Learned estimates of DFT results for known or invented materials (not calculations)

Compound, Space group, System, Functional, Remark, Result
AsGa2SbSe2, "P3m1, No. 156", H interstitial (H_i), "an ML model of the study of a defect (r²SCAN+rVV10, against HSE06's band edges)", further charges may be stable, mid-gap defect formation energy in the most favourable chemical-potential limit 1.3 eV
ordered Mg0.75Zn0.25Te, "P-43m, No. 215", "Li dopant on a Mg site (Li_Mg), in the growth that favours it most", ML-r²SCAN+rVV10 with HSE06 band edges, further charges may be stable, E_form (E_F at midgap) 0.2 eV
AlS, "P-6m2, No. 187", "H interstitial (H_i), in the growth that favours it most", ML-r²SCAN+rVV10 with HSE06 band edges, further charges may be stable, E_form (E_F at midgap) 1.6 eV
FHfN, "R-3m, No. 166", "S dopant on a F site (S_F), in the growth that favours it most", ML-r²SCAN with HSE06 band edges, further charges may be stable, E_form (E_F at midgap) 2.5 eV
OPScZn, "R-3m, No. 166", H interstitial (H_i), "an ML model of the study of a defect (r²SCAN, against HSE06's band edges)", further charges may be stable, mid-gap defect formation energy in the most favourable chemical-potential limit 0.8 eV
As2O3, P21, interstitial F, "an ML model of the study of a defect (r²SCAN+rVV10, against HSE06's band edges)", further charges may be stable, mid-gap defect formation energy in the most favourable chemical-potential limit 0.6 eV
K2Se2Sn, "P21/c, No. 14", In dopant on a Sn site (In_Sn), "an ML model of the study of a defect (r²SCAN+rVV10, against HSE06's band edges, with one trapped carrier's self-interaction removed)", further charges may be stable, mid-gap defect formation energy in the most favourable chemical-potential limit 0.5 eV
Al2As3In, "Cc, No. 9", "Si dopant on an Al site (Si_Al), in the growth that favours it most", ML-r²SCAN+rVV10 with HSE06 band edges, further charges may be stable, E_form (E_F at midgap) 0.4 eV
P3S6Sb, "P21/m, No. 11", "missing S atom (v_S), in the growth that favours it most", ML-r²SCAN+rVV10 with HSE06 band edges, further charges may be stable, E_form (E_F at midgap) 0.8 eV
GaS, P63/mmc, interstitial H, "an ML model of the study of a defect (r²SCAN+rVV10, against HSE06's band edges)", further charges may be stable, mid-gap defect formation energy in the most favourable chemical-potential limit 1.9 eV
O2Sr, "I4/mmm, No. 139", Rb dopant on a Sr site (Rb_Sr), "an ML model of the study of a defect (r²SCAN, against HSE06's band edges)", further charges may be stable, mid-gap defect formation energy in the most favourable chemical-potential limit -0.3 eV
Cu3AsS4, Pmn21, "Se on S's site, in the growth that favours it most", ML-r²SCAN with HSE06 band edges, further charges may be stable, E_form (E_F at midgap) 0.2 eV
MgBaSi2P4, I-4, interstitial H, "an ML model of the study of a defect (r²SCAN, against HSE06's band edges)", further charges may be stable, mid-gap defect formation energy in the most favourable chemical-potential limit 1.1 eV
BiIrS, P213, "interstitial H, in the growth that favours it most", ML-r²SCAN with HSE06 band edges, further charges may be stable, E_form (E_F at midgap) 1.5 eV
N6Th3U, "R-3, No. 148", "vanadium dopant on a U site, in the growth that favours it most", ML-r²SCAN with HSE06 band edges, further charges may be stable, E_form (E_F at midgap) 2.3 eV
ordered Mg0.5Zn0.5Se, "Pmn21, No. 31", Cu dopant on a Zn site (Cu_Zn), "an ML model of the study of a defect (r²SCAN+rVV10, against HSE06's band edges, with one trapped carrier's self-interaction removed)", further charges may be stable, mid-gap defect formation energy in the most favourable chemical-potential limit 0.3 eV
N4SiTiZn2, "Pmn21, No. 31", Mn dopant on a Ti site (Mn_Ti), "an ML model of the study of a defect (r²SCAN, against HSE06's band edges)", further charges may be stable, mid-gap defect formation energy in the most favourable chemical-potential limit 0.9 eV
Au2BaSe4Sn, "P422, No. 89", "Au antisite on the Ba site (Au_Ba), in the growth that favours it most", ML-r²SCAN+rVV10 with HSE06 band edges, further charges may be stable, E_form (E_F at midgap) 1.1 eV
Mg3O8V2, "R-3m, No. 166", "Ni dopant on a Mg site (Ni_Mg), in the growth that favours it most", ML-r²SCAN with HSE06 band edges, further charges may be stable, E_form (E_F at midgap) 0.2 eV
Al2SiTe, "I-42d, No. 122", "P dopant on a Si site (P_Si), in the growth that favours it most", ML-r²SCAN+rVV10 with HSE06 band edges, further charges may be stable, E_form (E_F at midgap) 0.6 eV
Ca3GeO5, "P21, No. 4", Sb dopant on a Ge site (Sb_Ge), "an ML model of the study of a defect (r²SCAN, against HSE06's band edges)", further charges may be stable, mid-gap defect formation energy in the most favourable chemical-potential limit 1.2 eV
B2O3, "Cmc21, No. 36", "Li interstitial (Li_i), in the growth that favours it most", ML-r²SCAN with HSE06 band edges, further charges may be stable, E_form (E_F at midgap) 1.8 eV
AuBr4Ga, "Pnma, No. 62", Cl dopant on a Br site (Cl_Br), "an ML model of the study of a defect (r²SCAN+rVV10, against HSE06's band edges)", further charges may be stable, mid-gap defect formation energy in the most favourable chemical-potential limit 0.1 eV
Al3BP4, "P-43m, No. 215", "interstitial Al (Al_i), in the growth that favours it most", ML-r²SCAN with HSE06 band edges, further charges may be stable, E_form (E_F at midgap) 3.2 eV